Neural-network predictions for possibly hypothetical materials (not simulated directly)

Crystal, Symmetry, Functional, Lowest plasmon excitation energy [eV]
CrCo₅P, P4/mmm, ML-DFT (r2SCAN), 18.6
Y₂₄Ni₁₂Sb₅Pd₉, Fm3̄m, ML-DFT (r2SCAN), 13.1
Mg₄Be₅In, P4/mmm, ML-DFT (r2SCAN), 13.3
MoRh₂Pt₆, P4₂/mnm, ML-DFT (r2SCAN), 17.9
MgCa₂Ir₂, P4/mbm, ML-DFT (r2SCAN), 9.0
CaSb₂Bi, P4/mmm, ML-DFT (r2SCAN), 13.8
InSbTe₂, R3̄m, ML-r2SCAN+rVV10, 13.0
W₈TcSi, P4mm, ML-DFT (r2SCAN), 21.8
MoReSi₂, Fm3̄m, ML-DFT (r2SCAN), 22.7
Sc₄Sn₂ZrN, P3̄m1, ML-DFT (r2SCAN), 14.2
Hf2Mg2Ti8AlCu5, Pmma, ML-DFT (r2SCAN), 15.2
CsNi₂S₂, I4/mmm, ML-DFT (r2SCAN), 2.9
BaAl₄Cr₂Ga₄AgRu₈, R3m, ML-DFT (r2SCAN), 16.3
Sc₆CoAl₂, P6̄2m, ML-DFT (r2SCAN), 13.5
La₂CuGa₁₀, I4/mmm, ML-DFT (r2SCAN), 13.7
In₂MgIr₃As₄, P4̄m2, ML-DFT (r2SCAN), 18.0
Sc₃Zr₃Al₂, Pmmm, ML-DFT (r2SCAN), 15.0
Mg₃ZnC, I4/mcm, ML-DFT (r2SCAN), 12.3
Ni₂PtAl₃, P4/mmm, ML-DFT (r2SCAN), 19.4
In₃ZrAl₂, Pmc2₁, ML-DFT (r2SCAN), 13.5
Ac₂La₂Cu₇Si₅, Immm, ML-DFT (r2SCAN), 13.6
MnGeAsO, P4/nmm, ML-r2SCAN+rVV10, 14.9
Sr₃Ga₂Zn₉, Immm, ML-DFT (r2SCAN), 11.7
ZrNi2Si2, C2/m, ML-DFT (r2SCAN), 18.9